README: all listed values are machine-learned estimates of what the stated method would give and should not be cited as calculations or measurements. Some random noise has been added.

Density functional theory with ML-predicted HSE06 puts the vacancy-dopant cluster binding energy (amount by which the neutral cluster lies below all its isolated neutral parts) for a complex of one vacancy and two N and one Ga on adjoining lattice sites in germanium at about 3.7 eV.
Result for an interstitial Zr atom at the Si(001) face beneath a layer of ZrIr2 (relaxed from COD 1522490) (remark: an idealized interface), ML-predicted r2SCAN level, interface segregation energy (lowest-energy interface site minus semiconductor bulk site): -2.02 eV.
The ML-predicted r2SCAN functional places the relaxed work of separation (impurity left on the energetically preferred surface) for Pb(111) on Ti-ended Mn5Si3-type Ti5Si3(10-11) with 7.4e14 N atoms per square centimetre where the two meet (remark: not checked against measurements) at 0.6 J/m2.
The value we adopt for the ML-predicted HSE06 association energy (energy released on pairing, with all species neutral) of a single Pd interstitial as a nearest neighbour of an extra W atom between lattice sites in Hf0.5Zr0.5O2 in hafnia's polar orthorhombic form, with Hf and Zr in alternate (001) planes is 1.3 eV.
We report the ML-predicted r2SCAN separation energy per unit area (after relaxation, impurity kept on the side that minimizes the energy) for the Pd(001)/baddeleyite-type HfO2(-111) boundary decorated with 11.5 atoms of F per square nanometre (remark: not checked against measurements) as 1.40 J/m2.
If ML-predicted r2SCAN is used for N at a site normally held by Ge sitting between the Be (hcp) film and the Ge(111) surface (remark: an idealized interface), the resulting best-site segregation energy (interface minus semiconductor interior) is about -1.9 eV.
In ML-predicted r2SCAN, the bulk-to-interface segregation energy associated with substitutional N on the Ge site at the junction of Ta5Si3 and Ge(001) (remark: an idealized interface) is -3.3 eV.
The ML-predicted HSE06 value of the pairing energy (isolated neutral defects minus neutral pair, positive if bound) for the 1NN complex of the Na_i defect with In occupying one Ge site in SiGe is about 1.3 eV.
Checked the ML-predicted r2SCAN best-site segregation energy (interface minus semiconductor interior) for one F atom in an interstitial position where amorphous Dy0.9Si0.1O1.55 meets SiGe(001) (remark: an idealized interface; a learned potential made the glass) and got about -3.4 eV.
Estimated segregation energy (energy change on moving the dopant from inside the semiconductor to its most stable interface site) for P substituting for Ge in the interfacial region of CaSi/Ge(110) (remark: an idealized interface) (ML-predicted r2SCAN): -1.2 eV.
For an interface holding 0.33 ML of H between Al(111) and antifluorite-type Li2O(111) (remark: this method failed a lab check: a work of adhesion's change between two substrates), the film-substrate work of separation (including relaxation, with the impurity remaining on the surface where it is more stable) at the ML-predicted r2SCAN+rVV10 level of theory is 0.75 J/m².
In the ML-predicted HSE06 description of the nearest-neighbour configuration of the Ta_Ti substitutional defect and the N_i defect in TiO2 (P42/mnm) (remark: all defects neutral), the binding energy is 2.6 eV.
Density functional theory with ML-predicted r2SCAN puts the segregation energy per atom (most stable interface position minus a position inside the semiconductor) for B at an interstitial site at the amorphous Y0.8Al0.2O1.5/Si(001) interface (remark: an idealized interface; a learned potential made the glass) at -2.2 eV.
[ML-predicted r2SCAN] The interfacial dopant segregation energy for the Te-on-Si substitution sitting between the Nb (bcc) film and the Si(110) surface (remark: an idealized interface) is -1.8 eV.
Estimated interfacial segregation energy (energy at the preferred interface site, taking the semiconductor interior as zero) for interstitial Sc at the interface between GdSi and SiGe(001) (remark: an idealized interface) (ML-predicted r2SCAN): about -2.42 eV.
Within the ML-predicted r2SCAN approximation, the interfacial segregation energy (energy at the preferred interface site, taking the semiconductor interior as zero) for an interface between Ta2B (relaxed from COD 1511330) and Si(001) containing interstitial Mn (remark: an idealized interface) takes the value -2.5 eV.
Next is an overlayer of Ru(0001) on zircon-type YVO4(110) with 2.1 atoms/nm² of N at the buried interface (remark: not checked against measurements), where ML-predicted r2SCAN puts the relaxed film-substrate work of separation at 0.8 J/m².
